crystal, symmetry, method, remark, result
SmReIr, "Imma, no. 74", ML-r²SCAN, 4f moments left out, abs((N_↑ − N_↓)/(N_↑ + N_↓)) at E_F 3 %
C₆H₁₀Cl₂N₂, "P1̄, no. 2", ML-r2SCAN+rVV10 shifted to the HSE06 gap, -, n_∞ 1.7